The (01-12) surface plane of potassium strontium iridium oxide (KSr3IrO6) in R-3c, rhombohedral was studied in ML-r²SCAN, where its ionization potential equals 2.14 eV.

The (010) surface plane of barium zinc titanium oxide (BaZnTi2O6) in Amm2, orthorhombic was studied in ML-r²SCAN, where its ionization potential equals 5.94 eV.

Within ML-r2SCAN+rVV10, the (201) surface plane of bismuth scandium oxide (BiScO3) in Pna21, orthorhombic is found to have an ionization potential of 5.51 eV.

SrB2Se4(021) in Cc, monoclinic was studied in ML-r²SCAN, where its ionization potential equals 5.50 eV.

The (010) surface of Fe2TiO5 in Pbam was studied in ML-r²SCAN, where its ionization potential equals 6.54 eV.

The (100) surface plane of beryllium zirconium nitride (BeZrN2) in I41/amd, tetragonal was studied in ML-r²SCAN, where its ionization potential equals 4.29 eV.

Within ML-r2SCAN+rVV10, Pt2BP7F24(01-12) in R3m, rhombohedral is found to have an ionization potential of 7.12 eV.

Within ML-r2SCAN+rVV10, TlAsO3(111) in C2/c, monoclinic is found to have an ionization potential of 6.37 eV.

Within ML-r2SCAN+rVV10, Al2MgTe3Se(100) in P1, triclinic is found to have an ionization potential of 5.78 eV.

Within ML-r²SCAN, the (100) surface of Lu2AlInSO9 in P-1 is found to have an ionization potential of 6.82 eV.

Within ML-r²SCAN, the (11-20) surface plane of indium aluminum antimonide (InAlSb2) in R3m, rhombohedral is found to have an ionization potential of 4.94 eV.

InScAs6O18(01-1) in P-1, triclinic was studied in ML-r2SCAN+rVV10, where its ionization potential equals 8.10 eV.